Rough figures, taken from calculations and perturbed at random

approximate HSE06 run on gallium mononitride, Ca_Ga-Ca_Ga pair finished: binding energy (positive if they attract) (Ca_Ga(-1) + Ca_Ga(0) → Ca_Ga–Ca_Ga(-1)) = -0.16 eV
approximate HSE06 run on quartz (silicon(IV) oxide) (P3221), N_O-As_Si pair finished: binding energy (positive if they attract) (As_Si(+1) + N_O(0) → As_Si–N_O(+1)) = 0.3 eV
approximate r²SCAN run on cadmium(II) telluride, Ti_i migration, 1+ charge state, unpaired electrons: 3 (remark: The search reached its limit of time before it had tried every likely hop, so a lower path is likelier than usual) finished: migration barrier (in all three dimensions) = 0.77 eV
approximate HSE06 run on indium monophosphide, Sb_i migration, 1+ charge state finished: migration barrier (in all three dimensions) = 0.28 eV
approximate HSE06 run on monoclinic gallium sesquioxide, Ga_i-Zn_Ga pair finished: binding energy (positive if they attract) (Zn_Ga(-1) + Ga_i(+3) → Zn_Ga–Ga_i(+2)) = 2.08 eV
approximate HSE06 run on corundum (aluminum(III) oxide), Zr_Al-La_Al pair finished: binding energy (positive if they attract) (La_Al(0) + Zr_Al(0) → La_Al–Zr_Al(0)) = 0.36 eV
approximate HSE06 run on monoclinic zirconium(IV) oxide (P21/c), point defect Nb_Zr finished: transition level above valence band (+1/0) = 3.84 eV
approximate HSE06 run on diamond-cubic Ge (Fd-3m), As on Ge's site next to As on Ge's site finished: binding energy (positive if they attract) (between neutral defects) = -0.01 eV
approximate HSE06 run on ZrSiO4 (I41/amd), F on O's site next to interstitial H finished: transition level above valence band (+2/0) = 4.16 eV
approximate HSE06 run on calcium difluoride (Fm-3m), Va_Ca-Va_Ca pair (remark: v_Ca–v_Ca(-4) may not be converged) finished: binding energy (positive if they attract) (Fermi level at mid-gap) = -2.33 eV
approximate HSE06 run on diamond (carbon), C_i-N_C pair finished: binding energy (positive if they attract) (Fermi level at mid-gap) = 4.86 eV
approximate HSE06 run on indium gallium zinc oxide (P2/m), F_i-Si_Ga pair, ordered arrangement of the alloy atoms (remark: Si_Ga–F_i(0) can rearrange into a lower defect; Si_Ga–F_i can rearrange into a lower defect; F_i can rearrange into a lower defect) finished: binding energy (positive if they attract) (Fermi level at mid-gap) = -0.03 eV
approximate HSE06 run on aluminium nitride, S_N-B_Al pair finished: binding energy (positive if they attract) (between neutral defects) = 1.36 eV
approximate HSE06 run on monoclinic hafnium(IV) oxide, Ca_Hf-C_O pair finished: binding energy (positive if they attract) (C_O(+2) + Ca_Hf(-2) → C_O–Ca_Hf(0)) = 1.43 eV
approximate HSE06 run on HfZrO4 (Pc), N on O's site next to Sc on Hf's site, an ordered alloy finished: transition level above valence band (+1/0) = 1.76 eV
approximate HSE06 run on 4H-carborundum (P63mc), Si_C-Al_Si pair finished: transition level below conduction band (0/-1) = 1.36 eV
approximate HSE06 run on zinc-blende GaSb (F-43m), Zn on Ga's site next to a vacancy of Sb finished: transition level below conduction band (+2/0) = 0.01 eV
approximate HSE06 run on h-boron nitride, Va_B-Si_B pair (remark: Si_B–v_B(+1) has rearranged away from the named sites; v_B can rearrange into a lower defect) finished: binding energy (positive if they attract) (Fermi level at the valence band's top) = 2.42 eV
approximate HSE06 run on tetragonal rutile tin(IV) oxide, Zn_Sn-N_O pair (remark: N_O(+4) may not be converged; the host may rearrange around N_O(+4)) finished: binding energy (positive if they attract) (N_O(+4) + Zn_Sn(-1) → N_O–Zn_Sn(+3)) = 6.23 eV
approximate HSE06 run on diamond cubic Si (Fd-3m), Au on Si's site next to N on Si's site finished: binding energy (positive if they attract) (Au_Si(-1) + N_Si(0) → Au_Si–N_Si(-1)) = 1.61 eV
approximate HSE06 run on cubic yttrium sesquioxide, Va_Y-N_O pair finished: binding energy (positive if they attract) (N_O(0) + v_Y(-3) → N_O–v_Y(-3)) = 0.04 eV
approximate HSE06 run on bixbyite diindium trioxide, point defect Va_In (remark: v_In(+2) can rearrange into a lower defect; the host may rearrange around v_In(+2); the host may rearrange around v_In(+1)) finished: transition level above valence band (+2/+1) = 0.22 eV
approximate HSE06 run on HfSiO4 (I41/amd), Al on Si's site next to La on Hf's site (remark: Al_Si–La_Hf can rearrange into a lower defect) finished: binding energy (positive if they attract) (Al_Si(0) + La_Hf(0) → Al_Si–La_Hf(0)) = -0.05 eV